Approximate values from a learned model (not calculations):

(211) orthorhombic CoNiSiP surface (Pmc2₁, No. 26) | ML-RPBE | ΔE_CO* (RPBE): -1.14 eV
Ge4As4Se13 (P21/c) | ML-rev-vdW-DF2 | predicted energy band gap: 1.11 eV